an ML model of a dielectric-dependent hybrid + spin-orbit coupling gives the junction between β-Al₁.₂₅In₀.₂₅Ga₀.₅O₃ and β-Al₀.₇₅In₀.₂₅GaO₃ grown on β-Al₁.₅In₀.₅O₃(−201) (remark: this method failed a lab check) a hole barrier from the first layer into the second of -0.18 eV.

an ML model of a dielectric-dependent hybrid + spin-orbit coupling gives the junction between Ca₀.₅Pb₀.₅GeO₃ and AgTaO₃ grown on SrTiO₃(001) (remark: this method failed a lab check) a hole barrier from the first layer into the second of 0.38 eV.

an ML model of a dielectric-dependent hybrid + spin-orbit coupling predicts that the junction between LaGa₀.₂₅In₀.₇₅O₃ and KNbO₃ grown on BiAl₀.₅Sc₀.₅O₃(001) (remark: this method failed a lab check) has a hole barrier from the first layer into the second of 0.30 eV.

an ML model of a dielectric-dependent hybrid + spin-orbit coupling predicts that the junction between BaHf₀.₂₅Ti₀.₇₅O₃ and SrHfO₃ grown on NdScO₃(001) (remark: this method failed a lab check) has a hole barrier from the first layer into the second of 0.60 eV.